Surrogate-model predictions

orthorhombic HfO2 (hafnia) (Pca21), Ti_Hf-Nb_Hf associate; surrogate HSE06 hybrid DFT (remark: shallow levels aren't counted); ε(0/+) − Ev: 3.58 eV